Estimates for ideal, clean interfaces

Formula	Functional	Remark	W_sep [J m⁻²]
P4/nmm SrHCl(001) on P-4m2 AlGaAs2(001) [zincblende (100)]	ML-r²SCAN+rVV10	-	0.46
film of P63/mcm Hf5Ge3 (10-10) on I4mm BaSrTi2O6 (100) [perovskite (110)]	ML-r²SCAN+rVV10	this method failed a lab check: work of separation	2.62
film of P4/nmm InBi (102) on Pm-3m Pd3Sn (111)	ML-r²SCAN+rVV10	-	1.65
film of Pm-3m MgPd (110) on Fd-3m Ca2Nb2O7 (110)	ML-r²SCAN+rVV10	this method failed a lab check: work of separation	0.83
Pt (001)–rock salt-type TaN (110) interface	ML-r²SCAN+rVV10	this method has passed no lab check, and failed one on pairs that react	4.5
film of P-3m1 MgBe2N2 (0001) on P63/mmc TlInS2 (10-12)	ML-r²SCAN+rVV10	-	0.37
film of Cmcm Zr3AlN (010) on Fm-3m LaBi (100)	ML-r²SCAN+rVV10	-	1.98
film of I4/mmm HfH2 (112) on Pnna SnWO4 (010)	ML-r²SCAN+rVV10	this method failed a lab check: work of separation	1.49
Pbcn MgNb2O6(100) on F-43m BN(110)	ML-r²SCAN+rVV10	-	0.65
film of Fm-3m ZrN (100) on R-3m NaLuS2 (0001)	ML-r²SCAN+rVV10	this method failed a lab check: work of separation	0.59
Pm-3m LaAlO3(110) on Fm-3m Na2Se(110)	ML-r²SCAN+rVV10	-	0.79
film of I-43d Y2C3 (110) on P213 RuGe (110)	ML-r²SCAN+rVV10	this method failed a lab check: work of separation	2.62
film of R-3c MgCO3 (10-14) on P-3m1 MgCl2 (0001)	ML-r²SCAN+rVV10	-	0.19
film of Fm-3m RbCl (100) on R-3m MgCN2 (01-12)	ML-r²SCAN+rVV10	-	0.29
film of R3c BiAlO3 (11-20) on Cmc21 SrBi2Ta2O9 (100)	ML-r²SCAN+rVV10	-	1.39
film of Pm-3m LaMg (100) on P213 RuSi (110)	ML-r²SCAN+rVV10	this method failed a lab check: work of separation	3.14